Calculated results with some random noise added

Within approximate r²SCAN, vacancy-mediated Cl diffusion on the O sublattice in rhombohedral LaAlO3 (space group R-3c) (rhombohedral, q=+1) (remark: The final single points moved r2SCAN's barrier by +0.20 eV, so it depends on the k-points, or on which electronic state a run finds) is found to have a barrier to migration along, but not necessarily only along, [1 1 0] of 3.08 eV.

Within approximate r²SCAN, Be_{i} diffusion in cubic ZnS (space group F-43m) (zinc-blende, q=+2) is found to have a 3D migration barrier of 1.44 eV.

Within approximate r²SCAN, vacancy-mediated Ta diffusion on the Mo sublattice in cubic Mo (space group Im-3m) (bcc) is found to have a 3D migration barrier of 1.38 eV.

Within approximate r²SCAN, Fe migration by the interstitial mechanism in InP (space group F-43m) (zinc-blende, charge +1, unpaired electrons: 3) (remark: The search reached its limit of time before it had tried every likely hop, so a lower path is likelier than usual) is found to have a 3D migration barrier of 0.29 eV.

Vacancy-mediated Cl diffusion on the O sublattice in cubic Y3Al5O12 (space group Ia-3d) (garnet, q=+3) was studied in approximate r²SCAN, where its 3D migration barrier equals 2.52 eV.

Within approximate r²SCAN, Br_{i} diffusion in hexagonal WS2 (space group P63/mmc) (bulk 2H, q=-1) (remark: r2SCAN's barrier changed by -0.40 eV from the smaller supercell to the larger, so it may not be converged in the cell's size) is found to have a 2D migration barrier in the (0 0 1) plane of 0.83 eV.

Within approximate r²SCAN, vacancy-mediated vanadium diffusion on the Ni sublattice in cubic NiSi2 (space group Fm-3m) (fluorite-type) (remark: The search reached its limit of time before it had tried every likely hop, so a lower path is likelier than usual; The final single points moved r2SCAN's barrier by +0.37 eV, so it depends on the k-points, or on which electronic state a run finds; In r2SCAN the search met a form with two or more host atoms on other elements' sites, 2.4 eV under the path's top) is found to have a 3D migration barrier of 3.27 eV.

Within approximate r²SCAN, vacancy-mediated Be diffusion on the Y sublattice in cubic Y2O3 (space group Ia-3) (bixbyite, q=-4) (remark: The guest and the vacancy have formal charges of one sign, so they may repel, and be kept together only by the definition) is found to have a 3D migration barrier of 2.32 eV.